interface of β-Ga<sub>1.75</sub>In<sub>0.25</sub>O<sub>3</sub> with β-AlGa<sub>0.5</sub>In<sub>0.5</sub>O<sub>3</sub>, pseudomorphic on β-In<sub>0.5</sub>Ga<sub>1.5</sub>O<sub>3</sub>(010) | an ML model of a dielectric-dependent hybrid + SOC (remark: this method failed a lab check) | CBM of the second layer relative to the first layer 0.3 eV
V2CH2 (space group P-3m1) | ML-r²SCAN | predicted bandgap 0.0 eV